Surrogate-model predictions

P63/mmc WS2(0001) on P63/mmc Zr2N2S(0001) by ML-predicted r2SCAN+rVV10 → ideal work of separation 0.33 J/m2